{"formula": "Mg3Zr3Zn2Ga4", "sg": "Pmn21", "xc": "ML-r2SCAN meta-GGA", "E_f [eV atom⁻¹]": -0.41}
{"formula": "Ba3Ti on amorphous HfO2", "xc": "ML-r2SCAN meta-GGA", "remark": "a learned potential made the glass; this method failed a lab check", "effective workfunction Φ_eff [eV]": 3.26}
{"formula": "elemental silicon (Si)", "sg": "No. 227", "case": "(100) slab, from the bulk band edges", "xc": "ML-HSE06 hybrid DFT", "ionization energy [eV]": 5.33}
{"formula": "LaGeO3Cl", "sg": "No. 165", "xc": "ML-r2SCAN meta-GGA", "remark": "without LO-TO splitting", "top zone-centre optical mode [cm⁻¹]": 812}
{"formula": "amorphous La0.6Hf0.4O1.7 on monolayer WSe2", "xc": "ML-r2SCAN with hybrid band edges", "remark": "a learned potential made the glass; this method failed a lab check", "band offset CBM(La0.6Hf0.4O1.7) − CBM(WSe2) [eV]": 2.80}
{"formula": "glassy TiO2-BaO-B2O3 (33.5 mol% BaO and 8.1 mol% B2O3, balance TiO2)", "xc": "ML-r2SCAN meta-GGA", "remark": "a learned potential made the glass", "DC dielectric constant": 16.6}
{"formula": "β-(Al0.625Ga0.375)2O3–β-(Al0.375Ga0.625)2O3 heterointerface, strained to β-Al0.25Ga1.75O3 (−201)", "xc": "an ML model of a dielectric-dependent hybrid+SOC", "remark": "this method failed a lab check", "band offset CBM(β-Al0.75Ga1.25O3) − CBM(β-Al1.25Ga0.75O3) [eV]": -0.46}
{"formula": "MnIn3NiAg", "sg": "No. 12", "xc": "ML-r2SCAN meta-GGA", "unscreened plasma frequency [eV]": 4.14}
{"formula": "Mg2SnS4", "sg": "Cmmm", "case": "interstitial Sn, in the growth that favours it most", "xc": "ML-r2SCAN+rVV10 with HSE06 band edges", "remark": "further charges may be stable", "formation energy for E_F in the middle of the band gap [eV]": 0.89}
{"formula": "CuTcCl2F6", "sg": "No. 14", "xc": "an ML model of an optimally tuned hybrid with spin-orbit coupling", "predicted VBM–CBM gap [eV]": 2.63}
{"formula": "Sr3In2N4", "sg": "Pnnm", "case": "at 300 K", "xc": "ML-r2SCAN+rVV10", "isotopically pure lattice thermal conductivity [W/mK]": 3.3}
{"formula": "Mg4Nb3VZn4", "sg": "P-6m2", "xc": "ML-r2SCAN+rVV10", "bulk modulus [GPa]": 92}
{"formula": "C20H16GeN6O10", "sg": "No. 2", "xc": "ML-r2SCAN+rVV10", "hole mass [mₑ]": 11.5}
{"formula": "SrHf12S16", "sg": "Cm", "xc": "ML-r2SCAN meta-GGA", "predicted VBM–CBM gap [eV]": 0.00}
{"formula": "InSbF4", "sg": "No. 14", "xc": "ML-r2SCAN+rVV10", "E_f [eV atom⁻¹]": -2.28}
{"formula": "glassy Si0.6Al0.4OxNy (N/(N+O) = 0.32)", "xc": "ML-HSE06 hybrid DFT", "remark": "a learned potential made the glass", "predicted energy gap including band tails [eV]": 4.57}
{"formula": "ScNiGa2/SiGe (001) contact", "xc": "ML-r2SCAN with HSE06 band edges", "remark": "this method failed a lab check", "n-type SBH [eV]": 0.39}
{"formula": "cubic CdS (110)/β-SiB3 (100) heterojunction", "xc": "ML-r2SCAN+rVV10 with HSE06 band edges", "band offset VBM(CdS) − VBM(SiB3) [eV]": -0.64}
{"formula": "Cd3Se2S", "sg": "No. 9", "case": "Sb substituting for Se", "xc": "an ML model of the study of a defect (r2SCAN+rVV10, against HSE06's band edges)", "remark": "further charges may be stable", "ΔH_f of the defect at E_F = E_VBM + E_g/2 in its most favorable growth limit [eV]": 1.25}
{"formula": "Fe (110) on a rock salt-structured MgO (110) substrate", "xc": "ML-r2SCAN+rVV10 with HSE06 band edges", "n-type SBH [eV]": 2.78}
{"formula": "Ca2LaNbO6", "sg": "No. 146", "case": "Mg substituting for La", "xc": "ML-r2SCAN with HSE06 band edges", "remark": "further charges may be stable", "(0/−) CTL above the VBM [eV]": 1.18}
{"formula": "cesium aluminum bromide (CsAlBr4)", "sg": "No. 62", "xc": "ML-HSE06 hybrid DFT", "predicted VBM–CBM gap [eV]": 5.66}
{"formula": "La6WO12", "sg": "R-3", "case": "La vacancy", "xc": "ML-r2SCAN with HSE06 band edges", "remark": "further charges may be stable", "(0/−) CTL above the VBM [eV]": 1.54}
{"formula": "Bi4As4O11S", "sg": "No. 2", "xc": "an ML model of an optimally tuned hybrid with spin-orbit coupling", "predicted VBM–CBM gap [eV]": 3.04}
{"formula": "amorphous Sb43Ga57", "xc": "ML-r2SCAN+D3", "remark": "a learned potential made the glass", "energy of formation [eV atom⁻¹]": -0.23}
{"formula": "Cs2Ni5Co2O6(PO4)2", "sg": "No. 2", "case": "(001) slab", "xc": "ML-r2SCAN+U+rVV10", "ionization energy [eV]": 3.07}
{"formula": "glassy Si68Se15Sb13As4", "xc": "ML-r2SCAN+D3", "remark": "a learned potential made the glass", "predicted E_g excluding tail states [eV]": 1.49}
{"formula": "amorphous Si0.6Sr0.4O0.97N0.42 on SiGe", "xc": "ML-r2SCAN with hybrid band edges", "remark": "a learned potential made the glass; this method failed a lab check", "band offset CBM(Si0.6Sr0.4O0.97N0.42) − CBM(SiGe) [eV]": 2.30}
{"formula": "Zr3Se4", "sg": "No. 139", "xc": "ML-r2SCAN, quasi-harmonic to first order", "direction-averaged linear expansion coefficient α_L(300 K) computed with the r2SCAN functional [ppm/K]": 11.9}
{"formula": "PtIn6Si2O9", "sg": "Fm-3m", "xc": "ML-r2SCAN meta-GGA", "remark": "without LO-TO splitting", "top zone-centre optical mode [cm⁻¹]": 912}
{"formula": "KTa0.5Nb0.5O3–AgTa0.5Nb0.5O3 heterointerface, strained to PbSnO3 (001)", "xc": "an ML model of a dielectric-dependent hybrid+SOC", "remark": "this method failed a lab check", "band offset VBM(KTa0.5Nb0.5O3) − VBM(AgTa0.5Nb0.5O3) [eV]": -0.48}
{"formula": "glassy Bi0.94La0.06OxNy (N/(N+O) = 0.2)", "xc": "ML-HSE06 hybrid DFT", "remark": "a learned potential made the glass", "predicted energy gap including band tails [eV]": 2.45}